Estimates for ideal, clean interfaces

When the tungsten carbide (11$\bar{2}$0)/dizirconium silicide (101) interface is calculated with ML-r²SCAN+rVV10, the work of separation is 3.91 J m-2.
We ran ML-r²SCAN+rVV10 on the Pd$_{3}$Te$_{2}$(110)/diiridium phosphide (111) interface and found that its work of separation is 2.61 J m-2.
When the vanadium diboride (10$\bar{1}$1)/palladium tetrafluoride (110) interface is calculated with ML-r²SCAN+rVV10 (remark: this method failed a lab check: work of separation), the work of separation is 3.62 J m-2.
When P63/mmc VP(10-10) on I4/mmm SrGa4(112) is calculated with ML-r²SCAN+rVV10, the work of separation is 1.64 J m-2.
When Im-3m Na(100) on Pm-3m MgAu(111) is calculated with ML-r²SCAN+rVV10, the work of separation is 1.41 J m-2.
We ran ML-r²SCAN+rVV10 on the bcc tungsten(100)/TiIr$_{3}$(110) interface and found that its work of separation is 5.93 J m-2.
We ran ML-r²SCAN+rVV10 on the NdPt$_{2}$(110)/cadmium telluride (110) interface (remark: this method failed a lab check: work of separation) and found that its work of separation is 1.4 J m-2.
When Fd-3m ZrMo2(110) on Pm-3n Nb3Te(110) is calculated with ML-r²SCAN+rVV10, the work of separation is 6.37 J m-2.
We ran ML-r²SCAN+rVV10 on the hexagonal niobium nitride (10$\bar{1}$1)/iridium(111) interface and found that its work of separation is 4.8 J m-2.
We ran ML-r²SCAN+rVV10 on the Nb$_{2}$B$_{3}$(010)/hafnium(0001) interface and found that its work of separation is 4.28 J m-2.
When the Nb$_{5}$Se$_{4}$(110)/tetragonal molybdenum dioxide (001) interface is calculated with ML-r²SCAN+rVV10, the work of separation is 1.49 J m-2.
We ran ML-r²SCAN+rVV10 on a calcium(111)/aluminum fluoride (11$\bar{2}$0) stack (remark: this method failed a lab check: a work of adhesion's change between two substrates) and found that its work of separation is 0.89 J m-2.
When the scandium tantalate (110)/zinc telluride (110) interface is calculated with ML-r²SCAN+rVV10, the work of separation is 0.41 J m-2.
When the tellurium(10$\bar{1}$0)/CuBSe$_{2}$(110) interface is calculated with ML-r²SCAN+rVV10, the work of separation is 0.32 J m-2.
When the hafnium digermanide (010)/copper tantalum selenide (100) interface is calculated with ML-r²SCAN+rVV10 (remark: this method failed a lab check: work of separation), the work of separation is 0.86 J m-2.
When the actinium dihydride (110)/Ru$_{2}$Si(010) interface is calculated with ML-r²SCAN+rVV10, the work of separation is 1.88 J m-2.
When P-6m2 MoP(10-10) on R-3m Sb(0001) is calculated with ML-r²SCAN+rVV10, the work of separation is 0.73 J m-2.
We ran ML-r²SCAN+rVV10 on the tin dioxide (100)/silver indium oxide (01$\bar{1}$2) interface and found that its work of separation is 1.29 J m-2.
We ran ML-r²SCAN+rVV10 on the tungsten carbide (11$\bar{2}$0)/KErTe$_{2}$(11$\bar{2}$0) interface (remark: this method failed a lab check: work of separation) and found that its work of separation is 1.62 J m-2.
We ran ML-r²SCAN+rVV10 on the titanium digermanide (111)/MnIr(112) interface and found that its work of separation is 3.32 J m-2.
When the YMg(100)/TiW(110) [bcc (110)] interface is calculated with ML-r²SCAN+rVV10, the work of separation is 2.7 J m-2.
We ran ML-r²SCAN+rVV10 on Fd-3m Ti2C(111) on Fm-3m TiC(100) and found that its work of separation is 4.29 J m-2.
When the cobalt monogermanide (110)/titanium digermanide (111) interface is calculated with ML-r²SCAN+rVV10, the work of separation is 2.91 J m-2.
When the ScRh$_{3}$(110)/beryllium telluride (100) interface is calculated with ML-r²SCAN+rVV10 (remark: this method failed a lab check: work of separation), the work of separation is 2.77 J m-2.
When the ZrNi$_{3}$(0001)/molybdenum diphosphide (111) interface is calculated with ML-r²SCAN+rVV10, the work of separation is 3.4 J m-2.
We ran ML-r²SCAN+rVV10 on Pm-3m Pd3Sn(100) on P-3m1 CaZn2As2(10-11) (remark: this method failed a lab check: work of separation) and found that its work of separation is 1.93 J m-2.
We ran ML-r²SCAN+rVV10 on Pnma ZrPtGe(001) on Pbam Ca2SnO4(010) (remark: this method failed a lab check: work of separation) and found that its work of separation is 1.87 J m-2.
When the Ti$_{6}$O(10$\bar{1}$0)/barium hydride chloride (001) interface is calculated with ML-r²SCAN+rVV10 (remark: this method failed a lab check: work of separation), the work of separation is 0.82 J m-2.
We ran ML-r²SCAN+rVV10 on the platinum diselenide (0001)/lead selenide (111) interface (remark: this method failed a lab check: work of separation) and found that its work of separation is 0.29 J m-2.
We ran ML-r²SCAN+rVV10 on P4/mmm CoPt(001) on Pm-3m NbRh3(111) and found that its work of separation is 4.54 J m-2.
When the tantalum hemicarbide (01$\bar{1}$1)/Ba$_{3}$SnO(110) interface is calculated with ML-r²SCAN+rVV10, the work of separation is 1.37 J m-2.
We ran ML-r²SCAN+rVV10 on P6/mmm YCu5(11-21) on Pbcn FeAl3Si2(110) and found that its work of separation is 3.3 J m-2.